Within ML-r2SCAN meta-GGA, Fr₃Rb₂NaHg₂F₁₀ (I4mm) is found to have a m_e* of 0.64 m_0.
Within ML-r²SCAN+rVV10, GaGeAsO (P3m1) is found to have a m_e* of 0.240 m_0.
Within ML-r²SCAN+rVV10, CdIn2TeP2S11 (C2/c) is found to have a m_e* of 1.31 m_0.
Within ML-r²SCAN+U, Na₂LaU₃Tl₄Cl₁₈ (P1) is found to have a m_e* of 16.5 m_0.
Rb₃Na₃V₂Cd₅O₁₃ (P-1) was studied in ML-r2SCAN meta-GGA, where its m_e* equals 0.55 m_0.
orthorhombic HoMnO₃ was studied in ML-r²SCAN+U, where its m_e* equals 1.47 m_0.
AgPt(SO4)2 (C2/m) was studied in ML-r2SCAN meta-GGA, where its m_e* equals 3.1 m_0.
C₉F₁₄Cl₃HgN (Ama2) was studied in ML-r²SCAN+rVV10, where its m_e* equals 2.67 m_0.
Within ML-r²SCAN+rVV10, AgMg₂GaTe₄ (I-42m) is found to have a m_e* of 0.223 m_0.
Co20H25BrO5 (P1) was studied in ML-r²SCAN+rVV10, where its m_e* equals 5.8 m_0.
Within ML-r2SCAN meta-GGA, K3CoO2 (P41212) is found to have a m_e* of 1.87 m_0.
Ce(HNiO₂)₃ (R3m) was studied in ML-r²SCAN+U, where its m_e* equals 8.7 m_0.
Mg2CdSe3 (P4/nmm) was studied in ML-r²SCAN+rVV10, where its m_e* equals 0.231 m_0.
Li₁₄Mn₂Se₉ (P-3) was studied in ML-r2SCAN meta-GGA, where its m_e* equals 1.22 m_0.
Pb3Mn5Nb2O16 (Ima2) was studied in ML-r²SCAN+U, where its m_e* equals 2.03 m_0.
Within ML-r²SCAN+U, InCo₂PaO₆ (R-3) is found to have a m_e* of 2.23 m_0.